Calculated results with some random noise added

Calculations on the 1NN complex of substitutional P on the In site with the P-on-In substitution in zinc-blende InP (F-43m) with approximate HSE06 yield a binding energy (positive if they attract) (P_In(0) + P_In(0) → P_In–P_In(0)) of 1.24 eV.
Calculations on Ge on Ga's site next to Mn on Ga's site in wurtzite GaN with approximate HSE06 yield a ε(+1/0) − E_V of 1.29 eV.
Calculations on the N_O substitutional defect in the first coordination shell of the Nb-on-Hf substitution in monoclinic HfO2 (P21/c) with approximate HSE06 (remark: the host may rearrange around N_O–Nb_Hf(+4); the host may rearrange around N_O(+3)) yield an energy released by the reaction N_O(+3) + Nb_Hf(+1) → N_O–Nb_Hf(+4) of -0.18 eV.
Calculations on Na on Zn's site next to interstitial Zn in wurtzite ZnO with approximate HSE06 (remark: Na_Zn–Zn_i(+1) has rearranged away from the named sites; a level of Na_Zn may be missing) yield a charge-neutral pair binding energy of 5.39 eV.
With approximate HSE06, we obtain for an As vacancy beside an O atom occupying an As site in zinc-blende GaAs (remark: the host may rearrange around O_As–v_As(+2); the host may rearrange around O_As–v_As(0); O_As–v_As can rearrange into a lower defect) a +2/0 charge-state transition energy above the VBM of 0.48 eV.
Calculations on a Sn atom occupying an In site paired with a missing Zn atom in InGaZnO4 (P2/m) (an ordered alloy) with approximate HSE06 (remark: the host may rearrange around Sn_In–v_Zn(+1); Sn_In–v_Zn can rearrange into a lower defect) yield a +1/-1 thermodynamic level (from VBM) of 0.71 eV.
Calculations on In on Ga's site next to a vacancy of Ga in β-Ga2O3 with approximate HSE06 (remark: In_Ga–v_Ga(-3) may not be converged; In_Ga–v_Ga can rearrange into a lower defect) yield a -2/-3 ionization level above the VBM of 2.85 eV.
Calculations on substitutional Sn on the In site paired with interstitial O at nearest-neighbour distance in bixbyite In2O3 with approximate HSE06 yield a charge-neutral pair binding energy of 0.49 eV.
With approximate HSE06, we obtain for one Au atom in place of a host Si atom next to the Si interstitial in Si-I (remark: Au_Si–Si_i(+1) has rearranged away from the named sites) a binding energy of the complex formed via Au_Si(-1) + Si_i(+2) → Au_Si–Si_i(+1) of 3.5 eV.
Calculations on interstitial vanadium diffusion in fluorite-type CaF2 (q = +2, unpaired electrons: 3) with approximate hybrid DFT (HSE06) (remark: r2SCAN's barrier changed by -0.35 eV from the smaller supercell to the larger, so it may not be converged in the cell's size) yield a ΔE_m for 3D migration of 2.01 eV.
With approximate HSE06, we obtain for the nearest-neighbour configuration of the V_Mg defect and the F-on-O substitution in rock-salt MgO a binding energy (positive if they attract) (F_O(+1) + v_Mg(+1) → F_O–v_Mg(+2)) of 0.38 eV.
With approximate HSE06, we obtain for the C monovacancy immediately neighbouring the V_C defect in zinc-blende SiC a ε(+1/0) referenced to the valence band edge of 1.56 eV.
Calculations on the Fe interstitial, q = +1 in Cu2O (Pn-3m) (cuprite, unpaired electrons: 3) with approximate r2SCAN (remark: The search reached its limit of time before it had tried every likely hop, so a lower path is likelier than usual; The lowest form's or the saddle's largest moves, in the smaller cell and then in HSE06, add up to over 0.8 Å, so HSE06's value is less sure) yield a kinetic barrier to long-range diffusion (in all three dimensions) of 0.39 eV.
With approximate HSE06, we obtain for germanium on the aluminum site next to lanthanum at an aluminum site in α-Al2O3 a location of ε(+3/+2) above the valence band edge of -0.13 eV.
With approximate HSE06, we obtain for C on O's site next to interstitial F in alpha-quartz SiO2 (remark: C_O–F_i(-3) can rearrange into a lower defect; C_O–F_i(-3) may not be converged; C_O–F_i can rearrange into a lower defect; F_i can rearrange into a lower defect) a fixed-charge binding energy (q = -3) of -0.68 eV.
With approximate HSE06, we obtain for a complex of S on the Ge site and a vacancy on the Ge site in germanium a -1/-2 level relative to the VBM of 0.76 eV.